Predictions of a model fitted to DFT for known or invented materials:

SrSnO3/PbTi0.5Ge0.5O3 on SrTiO3(001) / an ML model of a dielectric-dependent hybrid + spin-orbit coupling (remark: this method failed a lab check) / electron barrier from the first layer into the second 0.14 eV
Ca0.5Pb0.5TiO3/KTa0.5Nb0.5O3 heterostructure, coherently strained to (001)-oriented AgSbO3 / an ML model of a dielectric-dependent hybrid + spin-orbit coupling (remark: this method failed a lab check) / electron barrier from the first layer into the second -0.42 eV
β-Al0.5In0.5GaO3/β-AlIn0.25Ga0.75O3 heterostructure, coherently strained to (010)-oriented β-Al0.75In1.25O3 / an ML model of a dielectric-dependent hybrid + spin-orbit coupling (remark: this method failed a lab check) / electron barrier from the first layer into the second 0.58 eV
β-Al0.25In0.5Ga1.25O3/β-Al1.25In0.25Ga0.5O3 heterostructure, coherently strained to (010)-oriented β-Al0.25In0.25Ga1.5O3 / an ML model of a dielectric-dependent hybrid + spin-orbit coupling (remark: this method failed a lab check) / electron barrier from the first layer into the second 1.00 eV
β-Al1.25In0.5Ga0.25O3/β-Al0.5In0.25Ga1.25O3 heterostructure, coherently strained to (−201)-oriented β-Al0.25Ga1.75O3 / an ML model of a dielectric-dependent hybrid + spin-orbit coupling (remark: this method failed a lab check) / electron barrier from the first layer into the second -0.33 eV
LaAlO3/NaTa0.25Sb0.75O3 on LaAlO3(001) / an ML model of a dielectric-dependent hybrid + spin-orbit coupling (remark: this method failed a lab check) / electron barrier from the first layer into the second -1.46 eV
K0.5Na0.5Ta0.5Nb0.5O3/Ca0.5Pb0.5HfO3 heterostructure, coherently strained to (001)-oriented Ba0.5Pb0.5TiO3 / an ML model of a dielectric-dependent hybrid + spin-orbit coupling (remark: this method failed a lab check) / electron barrier from the first layer into the second 2.03 eV
β-Al0.5In0.25Ga1.25O3/β-Al1.25In0.5Ga0.25O3 heterostructure, coherently strained to (001)-oriented β-Al0.5Ga1.5O3 / an ML model of a dielectric-dependent hybrid + spin-orbit coupling (remark: this method failed a lab check) / electron barrier from the first layer into the second 0.23 eV
LaGa0.25Y0.75O3/LaInO3 heterostructure, coherently strained to (001)-oriented SrHfO3 / an ML model of a dielectric-dependent hybrid + spin-orbit coupling (remark: this method failed a lab check) / electron barrier from the first layer into the second -1.44 eV
KTaO3/Ba0.5Pb0.5Zr0.5Sn0.5O3 on SrZrO3(001) / an ML model of a dielectric-dependent hybrid + spin-orbit coupling (remark: this method failed a lab check) / electron barrier from the first layer into the second 1.19 eV
β-(Al0.625Ga0.375)2O3/β-(Al0.375Ga0.625)2O3 heterostructure, coherently strained to (010)-oriented β-Ga2O3 / an ML model of a dielectric-dependent hybrid + spin-orbit coupling (remark: this method failed a lab check) / electron barrier from the first layer into the second -0.51 eV
β-Al1.25In0.5Ga0.25O3/β-(Al0.625Ga0.375)2O3 heterostructure, coherently strained to (−201)-oriented β-Ga2O3 / an ML model of a dielectric-dependent hybrid + spin-orbit coupling (remark: this method failed a lab check) / electron barrier from the first layer into the second 0.39 eV